Estimates, from a fitted model

One useful number: Sm3GaN0.0243C0.934O0.0008 has an ML-estimated specific electrical resistance of 197 μΩ cm.

One useful number: Fe1.6Co0.4B has an ML-estimated specific electrical resistance of 56 μΩ cm.